Ca4GaAg2Rh4 in P-1 by ML-r²SCAN -> bulk modulus 81 GPa
CdBeSe2 in Pna2_1, cadmium-site indium (InCd) by ML-HSE (remark: further charges may be stable) -> transition level above valence band (+1/0) 2.44 eV
a-Ta42Ti38Hf20 by ML-r²SCAN (remark: a learned potential made the glass) -> density 11.64 g/cm³
ZrCo2–O-terminated diamond (001) interface by ML-r2SCAN with HSE06 band edges (remark: this method failed a lab check) -> electron barrier 3.43 eV